Estimates for ideal, clean interfaces

With ML-r2SCAN+rVV10, we obtain for a film of bcc K (111) on tetragonal TaP (103) a work of separation of 1.1 J m-2.

With ML-r2SCAN+rVV10, we obtain for a film of hcp Os (0001) on fcc Cu (110) a work of separation of 3.8 J m-2.

Calculations on a film of fcc Cu (111) on hexagonal SrPd5 (0001) with ML-r2SCAN+rVV10 yield a work of separation of 3.4 J m-2.

Calculations on a film of L21 Co2MnGe (110) on orthorhombic FeSe2 (101) with ML-r2SCAN+rVV10 (remark: this method failed a lab check: work of separation) yield a work of separation of 2 J m-2.

Calculations on Pnma CoB(001) on Pnma Cs2S(100) with ML-r2SCAN+rVV10 (remark: this method failed a lab check: work of separation) yield a work of separation of 0.7 J m-2.

Calculations on a film of orthorhombic Hf3AlN (010) on rhombohedral Ni3C (01-12) with ML-r2SCAN+rVV10 yield a work of separation of 5.5 J m-2.

With ML-r2SCAN+rVV10, we obtain for a film of orthorhombic Y3TaO7 (010) on tetragonal ZnGa2S4 (100) a work of separation of 1 J m-2.

With ML-r2SCAN+rVV10, we obtain for P-3m1 ZrTe2(0001) on Im-3m Na(100) a work of separation of 0.9 J m-2.

With ML-r2SCAN+rVV10, we obtain for a film of hexagonal Cd (0001) on orthorhombic PbCl2 (001) (remark: this method failed a lab check: work of separation) a work of separation of 0.4 J m-2.

Calculations on the C-terminated W2C (110) (ζ-Fe2N structure)–Fe (110) interface with ML-r2SCAN+rVV10 (remark: this method has passed no lab check, and failed one on pairs that react) yield a work of separation of 3.7 J m-2.

With ML-r2SCAN+rVV10, we obtain for a film of cubic VN (100) on hexagonal Be (0001) a work of separation of 1.6 J m-2.

Calculations on a film of hexagonal Ti (0001) on cubic LaRu2 (111) with ML-r2SCAN+rVV10 yield a work of separation of 3.3 J m-2.

With ML-r2SCAN+rVV10, we obtain for a film of orthorhombic RuB2 (001) on γ-Bi2MoO6 (100) (remark: this method failed a lab check: work of separation) a work of separation of 1.8 J m-2.

Calculations on a film of cubic NiMnSb (100) on rhombohedral NaBiO3 (0001) with ML-r2SCAN+rVV10 (remark: this method failed a lab check: work of separation) yield a work of separation of 3.6 J m-2.

Calculations on a film of tetragonal Hf3Si2 (100) on orthorhombic Gd3GaO6 (110) with ML-r2SCAN+rVV10 (remark: this method failed a lab check: work of separation) yield a work of separation of 2.2 J m-2.

With ML-r2SCAN+rVV10, we obtain for a film of hexagonal NdGa2 (10-12) on L12 HfIr3 (110) a work of separation of 4.3 J m-2.